Predictions of a model fitted to DFT for real and hypothetical materials (not simulated directly):

- Ba3CuBiO6 [Cmc21]: ML-r2SCAN (remark: without LO-TO splitting) top optical phonon 562 cm-1
- R3̄m KLaO₂(101̄4)/P4̄3m Cu₃TaS₄(100): ML-r2SCAN+rVV10 with HSE06 band edges valence offset (film less substrate) -0.20 eV
- Ba3CeTh2AsP9 [C2/m]: ML-r2SCAN+rVV10 hole mass 1.03 m_e
- orthorhombic C₈N₂F₄ [P2₁2₁2₁]: ML-HSE06 predicted band gap 3.98 eV
- orthorhombic SnCu₂Te₄ [Imma]: ML-HSE06 predicted band gap 0.00 eV
- Pm3̄m K₃OI(100)/Pm3̄m SrTiO₃(100), coincidence cell 4: ML-r2SCAN+rVV10 (remark: this method failed a lab check) work of separation 2.34 J/m²
- P-3m1 HfSe2(0001) on I-42d SiO2(110): ML-r2SCAN+rVV10 (remark: this method failed a lab check) work of separation 0.47 J/m²
- hexagonal Sr₃BO₃P [P6₃/mmc], C_P: ML-r2SCAN with HSE06 band edges (remark: further charges may be stable) transition level above valence band (0/-1) 1.80 eV